BaTh(PO4)2 (C2/m) | ML-HSE | estimated energy gap 6.89 eV